Machine-learning estimates, not calculations

{"compound": "α-quartz SiO2", "space_group": "P3221", "system": "K on Si's site next to interstitial Cu", "method": "ML-predicted hybrid DFT (HSE06)", "binding energy (positive if they attract) (K_Si(+1) + Cu_i(+1) → K_Si–Cu_i(+2)) [eV]": 1.58}
{"compound": "monoclinic ZrO2", "space_group": "P21/c", "system": "Be on Zr's site next to W on Zr's site", "method": "ML-hybrid DFT (HSE06)", "binding energy (positive if they attract) (Be_Zr(-2) + W_Zr(+1) → Be_Zr–W_Zr(-1)) [eV]": 0.72}
{"compound": "zincblende Si0.5Ge0.5", "system": "oxygen–nitrogen complex (O(i)–N(Ge)), ordered alloy", "method": "ML-predicted hybrid DFT (HSE06)", "binding energy (positive if they attract) (N_Ge(+1) + O_i(0) → N_Ge–O_i(+1)) [eV]": 0.81}
{"compound": "ZnTe", "space_group": "F-43m", "system": "Si on Zn's site next to a vacancy of Te", "method": "ML-predicted hybrid DFT (HSE06)", "binding energy (positive if they attract) (between neutral defects) [eV]": 0.87}
{"compound": "wurtzite gallium mononitride", "system": "hafnium–aluminum complex (Hf(Ga)–Al(Ga))", "method": "ML-hybrid DFT (HSE06)", "binding energy (positive if they attract) (between neutral defects) [eV]": 0.02}
{"compound": "wurtzite AlN", "space_group": "P63mc", "system": "Ag on Al's site next to interstitial Co", "method": "surrogate hybrid DFT (HSE06)", "binding energy (positive if they attract) (Fermi level at the conduction band's bottom) [eV]": 0.35}
{"compound": "monoclinic hafnium(IV) oxide", "system": "oxygen–yttrium complex (O(i)–Y(Hf))", "method": "ML-hybrid DFT (HSE06)", "binding energy (positive if they attract) (Y_Hf(0) + O_i(+2) → Y_Hf–O_i(+2)) [eV]": 0.72}
{"compound": "2H-moly disulfide", "space_group": "P6_3/mmc", "system": "yttrium–tin complex (Y(Mo)–Sn(Mo))", "method": "estimated hybrid DFT (HSE06)", "binding energy (positive if they attract) (Sn_Mo(-1) + Y_Mo(-2) → Sn_Mo–Y_Mo(-3)) [eV]": -0.44}
{"compound": "bromellite (beryllium monoxide)", "system": "hydrogen–titanium complex (H(i)–Ti(Be))", "method": "estimated hybrid DFT (HSE06)", "binding energy (positive if they attract) (Ti_Be(0) + H_i(-1) → Ti_Be–H_i(-1)) [eV]": 1.08}
{"compound": "carbon", "space_group": "Fd-3m", "system": "zinc–sulfur complex (Zn(C)–S(C))", "method": "ML-predicted hybrid DFT (HSE06)", "binding energy (positive if they attract) (between neutral defects) [eV]": 7.39}
{"compound": "diamond cubic elemental silicon", "system": "nitrogen–boron complex (N(i)–B(Si))", "method": "ML-hybrid DFT (HSE06)", "binding energy (positive if they attract) (Fermi level at the conduction band's bottom) [eV]": 0.31}
{"compound": "alpha-quartz germanium(IV) oxide", "space_group": "P3_121", "system": "beryllium–lanthanum complex (Be(i)–La(Ge))", "method": "surrogate hybrid DFT (HSE06)", "binding energy (positive if they attract) (La_Ge(-1) + Be_i(0) → La_Ge–Be_i(-1)) [eV]": 0.85}